Estimated by a model fitted to DFT

ML-estimated r²SCAN+rVV10 predicts that a CeO₂ (111)/Ag₂GeS₃ (010) junction has an interfacial work of separation of 0.84 J/m^2.

ML-estimated r²SCAN+rVV10 predicts that a TiGa₃ (101)/Re (0001) junction has an interfacial work of separation of 4.08 J/m^2.

ML-estimated r²SCAN+rVV10 predicts that a hexagonal CdSe (101̄0)/Te₂SO₇ (010) junction has an interfacial work of separation of 0.16 J/m^2.

ML-estimated r²SCAN+rVV10 predicts that a TiC (100)/ZnSe₂ (100) junction (remark: this method failed a lab check: work of separation) has an interfacial work of separation of 1.17 J/m^2.